Surrogate-model predictions

* ferroelectric orthorhombic hafnium dioxide, Lu at the Hf position complexed with an O-site vacancy: surrogate hybrid DFT (HSE06) (remark: shallow levels aren't counted) transition level (1-/3-) above E<sub>v</sub> 5.5 eV
* 4H-carborundum, interstitial vanadium diffusion, q=+1: ML-hybrid DFT (HSE06) migration barrier 3.2 eV
* GaN (gallium(III) nitride), Li at the Ga position complexed with Lu at the Ga position: ML-estimated hybrid DFT (HSE06) (remark: shallow levels aren't counted) donor level (1+/0) above E<sub>v</sub> 0.1 eV